Ca2MgP2 (space group Cmc21); ML-r2SCAN and r2SCAN+rVV10; reflectivity below the band gap 0.21
HoRu3C (space group No. 221); ML-DFT-r2SCAN; DOS at EF 0.41 per eV per atom